Estimates, from a fitted model

ML-estimated elastic constant C13 [gigapascals]
Ge0.4Sn0.6 39.5
B3Mo5 205
Ga0.02Al0.98N (gallium aluminum nitride) 107
RbC (rubidium carbide) 8.1